Estimates, from a fitted model

Property summary for Mg4NaO12Sb3: ML-estimated thermal conductivity, 0.048 W/(cm K).
Property summary for strontium bromate (Sr(BrO3)2): ML-estimated hardness H, 3.06 GPa.